Rough figures, taken from calculations and perturbed at random

We ran approximate hybrid DFT (HSE06) on the (Vac_O + Y_Zr) complex in monoclinic ordered Hf0.5Zr0.5O2 [Pc] (ordered alloy) and found that its (-1/-3) level relative to the valence band maximum is 5.23 eV.